Formula  Space group  System  Functional  Remark  Result
film of KDyS2(0001) on BaMg2As2(0001)  -  -  ML-r2SCAN+rVV10  this method failed a lab check  ideal work of separation 0.3 J m-2
Co4FeSc  F-43m  -  ML-PBEsol + spin-orbit coupling  -  room-temperature resistivity 21 uOhm cm
Li2Na6O13Ru4Si  I-42d  -  ML-r2SCAN  -  m_e* 8 m₀
AlNaZn  Imma  neutral Al vacancy defect (Vac_Al), μ_Al at the Al-rich limit  ML-r2SCAN  -  defect formation energy 0.9 eV